Machine-learning estimates, not calculations

According to ML-predicted HSE06, Mo on Zr's site next to Na on Zr's site in monoclinic ZrO2 in P21/c (remark: shallow levels aren't counted) has a (2−/3−) defect level above the top of the valence band of 3.94 eV.

According to estimated HSE06, interstitial vanadium neighboring a Li atom occupying a B lattice site in h-BN in P63/mmc (remark: shallow levels aren't counted) has a (2+/1+) defect level above the top of the valence band of 0.27 eV.

According to ML-estimated HSE06, the (Li_i–Hf_Si) defect complex in β-Si3N4 in P63/m (remark: shallow levels aren't counted) has an acceptor ionization energy (0/1−) of 4.17 eV.

At the surrogate HSE06 level, the (Mg_i–H_i) defect complex in periclase (MgO) (remark: shallow levels aren't counted) shows a (3+/1+) defect level above the top of the valence band of 3.37 eV.

According to estimated HSE06, La on In's site next to Se on O's site in bixbyite In2O3 in Ia-3 (remark: shallow levels aren't counted) has a (4+/2+) defect level above the top of the valence band of 0.78 eV.

At the ML-HSE06 level, the (V_Hf–V_Hf) defect complex in orthorhombic HfO2 in Pca21 (remark: shallow levels aren't counted) shows a (4−/8−) defect level above the top of the valence band of 2.57 eV.

According to surrogate HSE06, the (W_Zr–P_Hf) defect complex in monoclinic ordered Hf0.5Zr0.5O2 in Pc (alloy in an ordered configuration) (remark: shallow levels aren't counted) has a (5−/6−) defect level above the top of the valence band of 5.46 eV.

At the ML-estimated HSE06 level, the (Co_i–F_O) defect complex in sapphire (Al2O3) (remark: shallow levels aren't counted) shows a (4+/3+) defect level above the top of the valence band of 0.56 eV.

According to ML-predicted HSE06, the (S_O–Hf_Ge) defect complex in alpha-quartz GeO2 in P3121 (remark: shallow levels aren't counted) has a (1+/0) defect level above the top of the valence band of 2 eV.

At the estimated HSE06 level, the (W_Ga–In_Ga) defect complex in beta-Ga2O3 (remark: shallow levels aren't counted) shows a (1+/0) defect level above the top of the valence band of 3.54 eV.

At the ML-HSE06 level, the (Ni_i–Y_Si) defect complex in c-Si (remark: shallow levels aren't counted) shows a (1+/0) defect level above the top of the valence band of 0.47 eV.

According to ML-HSE06, the (Zr_La–Se_O) defect complex in hexagonal La2O3 in P-3m1 (remark: shallow levels aren't counted) has a (1+/1−) defect level above the top of the valence band of 4.7 eV.

According to ML-predicted HSE06, the (H_i–Co_i) defect complex in 2H-MoS2 in P63/mmc (remark: shallow levels aren't counted) has a (2+/0) defect level above the top of the valence band of 0.43 eV.

According to estimated HSE06, the (Ti_Ga–As_O) defect complex in monoclinic InGaZnO4 in P2/m (alloy in an ordered configuration) (remark: shallow levels aren't counted) has a (4+/3+) defect level above the top of the valence band of 0.83 eV.

According to ML-estimated HSE06, the (Ti_C–S_C) defect complex in diamond (C) (remark: shallow levels aren't counted) has an acceptor ionization energy (0/1−) of 4.34 eV.

At the ML-HSE06 level, the (Ti_i–Ca_Ti) defect complex in antiferrodistortive SrTiO3 (remark: shallow levels aren't counted) shows a (1+/0) defect level above the top of the valence band of 3.24 eV.

According to surrogate HSE06, the (Li_i–Si_C) defect complex in 4H-SiC in P63mc (remark: shallow levels aren't counted) has a (1+/1−) defect level above the top of the valence band of 3.02 eV.

According to ML-predicted HSE06, the (O_Si–I_O) defect complex in quartz (SiO2) in P3221 (remark: shallow levels aren't counted) has a (2−/3−) defect level above the top of the valence band of 7.64 eV.

At the estimated HSE06 level, the (Te_N–C_Al) defect complex in wurtzite AlN (remark: shallow levels aren't counted) shows a (1−/2−) defect level above the top of the valence band of 4.43 eV.

According to estimated HSE06, the (Ni_i–As_Ce) defect complex in ceria (CeO2) in Fm-3m (remark: shallow levels aren't counted) has a (2+/1+) defect level above the top of the valence band of 2.17 eV.

According to ML-estimated HSE06, the (Cr_i–F_O) defect complex in rutile TiO2 in P42/mnm (remark: shallow levels aren't counted) has a (1+/0) defect level above the top of the valence band of 3.11 eV.

According to ML-predicted HSE06, the (V_O–Mo_Si) defect complex in zircon-type HfSiO4 (remark: shallow levels aren't counted) has a (2+/1+) defect level above the top of the valence band of 3.19 eV.